Surrogate-model predictions

Formula	Symmetry	Case	Functional	Result
monoclinic HfO2	-	beryllium substituting for hafnium paired with an extra, interstitial nitrogen atom	ML-HSE06	pair binding energy at total charge -1 2.21 eV
crystalline InGaZnO4, with Ga and Zn ordered in rows	-	Sc on In's site next to a vacancy of Zn	ML-HSE06	energy gain upon Sc_In(0) + v_Zn(0) → Sc_In–v_Zn(0) 0.04 eV
zinc-blende AlAs	-	V_Al defect immediately neighbouring Na on the Al sublattice	ML-estimated HSE06	energy released by the reaction Na_Al(-1) + v_Al(0) → Na_Al–v_Al(-1) 1.01 eV
beta-Si3N4	P63/m	P on Si's site next to interstitial Li	ML-HSE06	binding energy for E_F pinned at mid-gap -0.55 eV